Properties predicted by machine learning for known or invented materials

La3SmFe4O12 (space group Pm) by ML-r²SCAN+U → average electron effective mass 9.5 m_0
MnMgPdF6 (space group P1) by ML-HSE06 hybrid DFT → estimated band gap 2.65 eV
Ag2BeGeTe4 (space group I-42m), neutral Ag vacancy, Ag-rich by ML-r²SCAN+rVV10 → defect formation enthalpy ΔHf 0.14 eV
Al0.25Ga0.75As0.25Sb0.75/Al0.25Ga0.75As0.4375Sb0.5625 on AlAs0.3125Sb0.6875(001) by ML-HSE06 + SOC (remark: this method failed a lab check) → conduction-band edge of Al0.25Ga0.75As0.4375Sb0.5625 above that of Al0.25Ga0.75As0.25Sb0.75 -0.13 eV
LaTaTi3O10 (space group P-1) by ML-r2SCAN meta-GGA → shear modulus μ 67 GPa
Hf3H10N10O (space group Cmce) by ML-r²SCAN+rVV10 → mh* 1.74 m_0
single-layer phosphorene contacted by Ti3C2Cl2 by ML-r²SCAN+rVV10 with HSE06 band edges (remark: this method failed a lab check) → electron injection barrier 0.72 eV
Cs4SiPo4Pd (space group P-1) by ML-r²SCAN+rVV10 → bulk modulus K 12.7 GPa
single-layer SnSe contacted by Al(111) by ML-r²SCAN+rVV10 → unrelaxed work of adhesion 0.61 J m-2
a-Al43S30Sr27 by ML-r2SCAN meta-GGA (remark: a learned potential made the glass) → low-frequency dielectric constant 12.3
ZnIrF6 (space group R-3), temperature: 300 K by ML-r²SCAN+U → isotopically pure κph 5.3 W/(m K)
P6_3/mmc WS2(0001)/P-4m2 AlInAs2(100) [zincblende (110)] interface, coincidence cell 2 by ML-r²SCAN+rVV10 with HSE06 band edges → valence-band edge of WS2 above that of AlInAs2 -0.15 eV
Pd3CrTe8 (space group C2/m) by ML-r2SCAN meta-GGA → bulk resistivity at room temperature 43.4 μΩ cm
Cu2Mg7O9 (space group Cm) by ML-r²SCAN+U → estimated band gap 1.42 eV
MgZnSeS (space group R3m), Al incorporated on the Mg sublattice by ML-HSE06 hybrid DFT (remark: further charges may be stable) → (+1/0) defect level above the top of the valence band 3.01 eV
amorphous In42Zn34Si24 oxide by ML-r2SCAN meta-GGA (remark: a learned potential made the glass) → low-frequency dielectric constant 11.9